Estimates, from a fitted model

# ML-estimated volume per atom [Å³]; ML-estimated melting point [K]; ML-estimated formation enthalpy [eV per atom]
LaInS3 (Pna21) 23.1 1470 -1.60
Cs0.55Tl0.45AgS 27.0 905 -0.56
Rb3NaPb4 40.6 720 -0.30
BPt3 13.18 1496 -0.19
NaZrSr2RhS6 21.8 1459 -1.67
Co2Ti2Bi2OF2 15.48 1268 -1.56
Cs6TaSn3TeBr25 37.0 673 -1.28
PrRh4Si4 15.57 1974 -0.94
Lu2MgCr2Te4S3 24.0 1442 -1.19
K6Cu2O5 19.36 1066 -1.34
La12O6I17 32.7 1298 -2.37
LaCuMg0.95Cd0.05 24.2 910 -0.19
YTa3 20.8 2113 0.05
MgPbC9I3F10 18.77 573 -1.12
ZnGePH3O4 (R-3) 11.71 815 -1.40
ZrCuH8C2Br6N 17.53 524 -0.65
Mg2Fe2O5 10.37 1891 -2.32
Li3Ta3Ni4N4 10.63 1665 -0.77
AgCuLiSeO5 12.40 946 -1.03
Ce6FeBr10 32.2 1112 -1.90
Ag4SeF1.5Cl0.5O4 15.32 742 -0.71
Cs2TlCuF6 18.64 884 -2.35
Ba3Bi2SeO9 16.68 1401 -2.04
RbBaZr2F11 15.40 905 -3.95
SiPd3C4 12.54 1398 0.17
SiRh2Se5 19.86 1332 -0.54
CdGa2GeAs4 23.7 1126 -0.26
ZnH10C4Se2Cl2 13.05 394 -0.23
SrCu13 13.50 1259 -0.03
NaC2O2N2H4I0.95S0.05 13.41 515 -0.62
La2In4GeSeO10 14.86 1776 -2.37
RbP2IrS7 24.2 969 -0.60